Surrogate-model predictions for possibly hypothetical materials (not simulated directly):

At the ML-r²SCAN level, LaCO3 in P2_1/m shows an electronic contribution to the dielectric constant from r2SCAN of 3.68.

According to ML-RPBE, a (110) slab of HfZn in Pm-3m has a RPBE-calculated oxygen adsorption energy ΔE_O* of -2.74 eV.

According to ML-HSE06 + SOC, In0.375Al0.625As0.5625P0.4375/Si, (001) orientation, at the in-plane lattice constant of Si0.6875Ge0.3125 (remark: this method failed a lab check) has a conduction band offset (Si relative to In0.375Al0.625As0.5625P0.4375) of -0.42 eV.

According to ML-r2SCAN with hybrid band edges, the GaN–amorphous YN0.14O1.29 interface (remark: a learned potential made the glass; this method failed a lab check) has an electron injection barrier of 1.22 eV.

At the ML-r2SCAN with hybrid band edges level, the GaN–amorphous Hf0.6Ta0.4O2.2 interface (remark: a learned potential made the glass; this method failed a lab check) shows an electron injection barrier of 1.59 eV.

At the ML-RPBE level, a (11-20) slab of Nb2Ir4W5 in P6/mmm shows an OH adsorption energy (RPBE) of -1.33 eV.

According to ML-HSE06 + SOC, AlP0.75As0.25/AlP, (001) orientation, at the in-plane lattice constant of GaAs (remark: this method failed a lab check) has a valence band offset (AlAs0.25P0.75 relative to AlP) of 0.11 eV.

At the ML-r²SCAN level, the amorphous Al2O3–crystalline Pb3V interface, with 7 O/nm² at the interface (remark: a learned potential made the glass; this method failed a lab check) shows an effective work function of the metal on the dielectric of 4.77 eV.

At the ML-r2SCAN+rVV10 with HSE06 band edges level, interstitial H in AgAlSeS in Cc (in the growth that favours it most) (remark: further charges may be stable) shows a ΔHf (EF = E_VBM + Eg/2) of 1.74 eV.

At the ML-r²SCAN level, CaVAgAs4RuO16 in P21/c (at 300 K) shows a lattice thermal conductivity κl in the absence of isotopic disorder of 1.22 W/(m·K).

According to ML-r2SCAN+rVV10, amorphous Al0.76Ge0.24O1.62 (remark: a learned potential made the glass) has a ΔEf of -2.80 eV/atom.

At the ML-r2SCAN+U level, LiMn2P5O16 in Pc (remark: without LO-TO splitting) shows a highest-frequency Γ mode without LO–TO splitting of 1313 cm^-1.

According to an ML model of the study of a defect (r2SCAN, against HSE06's band edges), Cu_Ga in Ga3AlP4 in I-42m (remark: further charges may be stable) has a defect formation energy for a midgap Fermi level, minimized over the allowed atomic chemical potentials of 1.03 eV.

According to ML-r2SCAN+rVV10 with HSE06 band edges, P42/mnm GeO2(100) on P-3m1 La2O3(01-11) has a valence band offset (GeO2 relative to La2O3) of -1.83 eV.

According to ML-r2SCAN+rVV10 with HSE06 band edges, Rh (001) deposited on wurtzite-structured AlN (11−20) has an n-type barrier height of 3.32 eV.

At the ML-r2SCAN+rVV10 level, amorphous P32Sb21Te47 (remark: a learned potential made the glass) shows a density of 5.18 g cm⁻³.